Learned estimates of DFT results for known or invented materials (not first-principles results):

| compound | symmetry | system | functional | remark | result |
|---|---|---|---|---|---|
| triclinic Mn7Pb2Ge7F48 | P1 | - | ML-DFT (r2SCAN) | - | predicted band gap 2.51 eV |
| In0.125Al0.625Ga0.25As0.5Sb0.5/InxGa1−xSb (x = 0.0625), (001) orientation, at the in-plane lattice constant of In0.55Ga0.45As | - | - | ML-HSE06+SOC | this method failed a lab check | electron barrier from the first layer into the second -0.17 eV |
| cubic Ti6RuZn | Pm-3 | (111) surface | ML-DFT (r2SCAN) | - | work function 3.47 eV |
| a-Hf0.86Y0.14O1.93 | - | - | ML-r²SCAN with HSE06's shift | a learned potential made the glass; this method failed a lab check | predicted Tauc gap 5.49 eV |
| rhombohedral MnTcO3 | R3c | - | ML-r²SCAN, with HSE06's ε∞ | - | static dielectric constant 21.4 |
| a-SiO2/a-HfO2 (oxide layer: 75% Pm + 25% W) | - | - | ML-DFT (r2SCAN) | a learned potential made the glass; this method failed a lab check; the HfO2 is largely crystalline | threshold shift -0.403 V |
| 1L HfSe2 in contact with VTe2 | - | - | ML-r²SCAN+rVV10 | - | unrelaxed work of separation 0.27 J/m² |
| GaN/In0.1875Al0.4375Ga0.375N, (0001) orientation, at the in-plane lattice constant of Al0.625Ga0.375N | - | - | ML-HSE06+SOC | this method failed a lab check | electron barrier from the first layer into the second -0.10 eV |